Q: What does ML-r2SCAN give for MoGe (space group P4̄m2)?
A: The volume-normalized absorption cross section of a small nanosphere in water (700–1350 nm) is 4.2 μm²/μm³.